Surrogate-model predictions for possibly hypothetical materials (not calculations).

ML-HSE06 run on monoclinic ErYLi3Na3Br12 [P2_1/c, monoclinic] (remark: 4f levels left out) finished: predicted band-gap energy = 5.4 eV
ML-r²SCAN run on NbRh/diamond (001) interface finished: interface energy = 3.8 J/m2
ML-r²SCAN run on amorphous Ni82Hf12Si6 (remark: a learned potential made the glass) finished: mass density ρ_m = 10.1 g/cm³
ML-r²SCAN run on tetragonal SnHgCs2Se4 [I-42m, tetragonal] finished: electronic contribution to the dielectric constant from r2SCAN = 5.3
ML-r²SCAN+U run on Pb2Mo2O(P2O7)2 [P-1] finished: shear modulus G = 34 GPa
ML-r²SCANh run on orthorhombic Nb2CaO4 [Pbcm, orthorhombic] finished: electronic contribution to the dielectric constant = 7.5
ML-r²SCAN+rVV10 run on amorphous Si67Mg33 oxynitride with 40% N (remark: a learned potential made the glass) finished: mass density ρ_m = 2.8 g/cm³
ML-r²SCAN+rVV10 run on rhombohedral C12H25Cl3CuN4 [R3, rhombohedral] finished: hole effective mass = 15 mₑ